Estimates, from a fitted model

# ML-estimated formation enthalpy [eV per atom]; ML-estimated Debye temperature θ_D [kelvins]; ML-estimated highest Raman-active frequency [cm⁻¹]; ML-estimated nanoindentation hardness [GPa]
HfRh2 (Fd-3m) is -0.72 298 270 7.0
Tm2CuO4 is -3.06 373 616 8
Sn0.2456Ge0.7368Te is -0.24 191 142 1.0
Cd7S6 is -0.74 213 290 1.1
Na2Sb (P-62c) is -0.48 217 201 1.3
Nb0.03Ti0.97H1.5 is -0.45 618 1409 6.8
Sr9Ga2Se6S6 is -2.03 253 312 3.0
Ta0.02V0.98S1.043 is -1.14 458 390 4.9
CaAg2P4Se12 is -0.39 177 468 1.4
Na2Mo3Pb2O9 is -1.86 380 715 6.0
BaSn2.43In0.57 is -0.53 178 168 1.9
Rb3Se6S is -0.72 146 426 0.9
SeZr2Cl6 is -1.95 183 351 1.3
In2Cu is -0.08 227 169 2.5
TbTlCl4 is -2.09 156 238 0.54
Br4Nd is -1.89 145 195 0.64
W3O8 is -2.11 397 932 10